Estimates, from a fitted model

The ML-estimated refractive index of Br3CdH4N is of order 1.84.